Output of a DFT surrogate for real and hypothetical materials (not first-principles results):

At the ML-r2SCAN+rVV10 level, an orthorhombic LaAsTe (100)/tetragonal ZnCN2 (100) junction (remark: this method failed a lab check) shows a work of separation per unit area of 0.86 J/m2.
According to ML-r2SCAN+rVV10, KTlPuCl6 in P-31c has a hole effective mass mp* of 3.4 m_0.
According to ML-r²SCAN, the (111) surface of RaPb3Cl8 in Pm-3m has an ionization potential (IP) of 7.12 eV.
According to ML-r2SCAN+rVV10 with HSE06 band edges, Ta (110) on top of LiCl (110) (rock salt type) has an n-type SBH of 3.00 eV.
According to ML-r2SCAN+U, Ba3MnSn4F16 in R-3 has an elastic shear modulus of 16.8 GPa.
According to ML-r²SCAN, Sr2Zn2Ga in C2/c has a predicted E_gap of 0.00 eV.
At the ML-r2SCAN with HSE06 band edges level, a H dopant on an O site in CuZn7O8 in Cm (remark: further charges may be stable) shows a (0/+) donor level above the valence band of 1.93 eV.
According to ML-r2SCAN, quasi-harmonic to first order, Nb6SbTe in Pm-3 has a direction-averaged linear expansion coefficient αL(300 K) computed with the r2SCAN functional of 7.5 ×10⁻⁶ K⁻¹.
According to ML-r²SCAN, the (201) surface of Mg8Zn8GaRu4Pt3 in Cmm2 has a workfunction of 4.13 eV.
At the ML-HSE06 level, La2TaNbO2N4 in P1 shows a predicted E_gap of 2.06 eV.
According to ML-HSE06, Au(AsF6)F in Imma has a predicted E_gap of 2.77 eV.
According to ML-RPBE, the (0001) surface of Sr2Co2Cl in P63/mmc has an energy of sulfur adsorption with the revised Perdew–Burke–Ernzerhof (RPBE) functional of -1.74 eV.
At the ML-r²SCAN level, As4S5N3 in Pmm2 shows a K0 of 14.5 GPa.
According to ML-r2SCAN and HSE06, Ba2NiCrO6 in P-1 has a total (electronic + ionic) dielectric constant of 19.6.
At the ML-r²SCAN level, the rhodium–chromium anti-site defect pair in Cr2RhC in P63/mmc (charge: 0) shows a swap energy ΔE_swap for two nearby atoms of 1.24 eV.
At the ML-HSE06 level, a Ga dopant on a Zn site in MgZn3O4 in Pmn21 (remark: further charges may be stable) shows a (0/+) donor level above the valence band of 3.19 eV.
At the ML-r2SCAN+rVV10 level, Cr (110) on top of SnO (001) (litharge type) (remark: this method failed a lab check) shows an interface separation energy of 1.60 J/m2.
At the ML-r²SCAN level, K4PdSi2O7 in R32 shows a hole effective mass mp* of 10.9 m_0.
According to ML-r²SCAN, the (10-11) surface of In4WO5 in P-3m1 has an E_surf of 0.24 J/m2.
According to ML-r2SCAN+rVV10 with HSE06 band edges, a Pb (111) contact to 1L-antimonene (remark: this method failed a lab check) has an n-type SBH of 0.64 eV.
According to ML-r2SCAN+rVV10, the (11-26) surface of Ir(SH)S in R3m (from the bulk band edges) has an ionization potential (IP) of 5.71 eV.
At the ML-r²SCAN level, Sn2MoO3F4 in Cc (remark: without LO-TO splitting) shows a top zone-centre optical mode of 914 cm-1.
At the ML-HSE06 + spin-orbit coupling level, the interface of GaAs1−xSbx (x = 0.875) with AlxGa1−xSb (x = 0.8125) (substrate: InP0.4375Sb0.5625(001)) (remark: this method failed a lab check) shows a conduction band discontinuity ΔEc (positive if higher in the second layer) of 0.74 eV.
According to ML-r2SCAN with HSE06 band edges, a VH2/AlGaN2 (0001) Schottky junction (remark: this method failed a lab check) has an n-type SBH of 1.52 eV.